Output of a DFT surrogate

crystal, method, remark, electron barrier from the first layer into the second [eV]
"junction between β-In0.25Ga1.75O3 and β-Al1.25Ga0.75O3, strained to β-Ga2O3 (001)", an ML model of a dielectric-dependent hybrid with spin–orbit coupling, this method failed a lab check, 1.25